Neural-network predictions for known or invented materials (not calculations)

the GaAs/InxGa1−xSb (x = 0.5) heterojunction, coherently strained to (001)-oriented GaAs was studied in ML-HSE06+SOC (remark: this method failed a lab check), where its VBO (GaAs − In0.5Ga0.5Sb) equals -1.3 eV.

Within ML-r²SCAN+rVV10 with HSE06 band edges, BaCu2S2(001) (Pnma)/CaMg2As2(10-11) (P-3m1) is found to have a VBO (BaCu2S2 − CaMg2As2) of -0.2 eV.